Estimates, from a fitted model

# ML-estimated ion-clamped dielectric constant; ML-estimated bandgap [eV]; ML-estimated volume per atom [Å^3]; ML-estimated thermal conductivity [W/(cm K)]; ML-estimated incompressibility [GPa]
GdSc6AgS3Se8 = 7.6 1.43 23.3 0.0149 67
Al0.81In0.19As = 9 2.16 23.6 0.126 71
BiSb3O7 = 5.1 2.95 13.86 0.0210 81
NdCrSe2O = 10 0.76 18.22 0.0199 96
Dy0.75Yb0.25VO4 = 3.9 3.57 13.44 0.056 136
KLu3BrCl9 = 2.9 6.17 29.1 0.0109 21.3
AgIn3S5 = 6.7 1.76 22.6 0.0172 64
ReBr4 (space group P2/c) = 5.3 1.28 29.5 0.0134 13.0